{"compound": "ScAs on β-Ga2O3(100)", "method": "ML-r²SCAN with HSE06 band edges", "remark": "this method failed a lab check", "Schottky barrier height for electrons [eV]": 0.25}
{"compound": "ZrW2 on InAlP2(001)", "method": "ML-r²SCAN with HSE06 band edges", "remark": "this method failed a lab check", "Schottky barrier height for electrons [eV]": 0.92}